Surrogate-model predictions

With surrogate r2SCAN+rVV10, we obtain for HfW$_{2}$(100) grown on Y$_{2}$C$_{3}$(100) a work of interfacial separation of 3.6 J/m2.
Calculations on Fm-3m LaBi(100) on P4/mmm PdHg(101) with surrogate r2SCAN+rVV10 yield a work of interfacial separation of 1.4 J/m2.
With surrogate r2SCAN+rVV10, we obtain for the TaSi$_{2}$(0001) (C40 structure)–Sr(111) interface (remark: this method has passed no lab check, and failed one on pairs that react) a work of separation (WoS) of 1.9 J/m2.
With surrogate r2SCAN+rVV10, we obtain for CaH$_{2}$(011) grown on Pr$_{2}$O$_{2}$S(01-11) a work of interfacial separation of 0.9 J/m2.
Calculations on Rh(111) on SiO2(100) (rutile structure) with surrogate r2SCAN+rVV10 (remark: this method failed a lab check: a work of adhesion's change between two substrates) yield a work of separation (WoS) of 0.4 J/m2.
Calculations on the La-terminated La$_{2}$SiO$_{5}$(010) (X1 oxyorthosilicate structure)–Sr(001) interface with surrogate r2SCAN+rVV10 (remark: this method failed a lab check: a work of adhesion's change between two substrates) yield a work of separation (WoS) of 0.7 J/m2.
With surrogate r2SCAN+rVV10, we obtain for C2/m Ni3Sn4(100) on P63/mmc Hf2S(0001) a work of interfacial separation of 3.6 J/m2.
Calculations on Sc$_{2}$C(01-11) grown on Nb$_{3}$B$_{4}$(001) with surrogate r2SCAN+rVV10 yield a work of interfacial separation of 4.2 J/m2.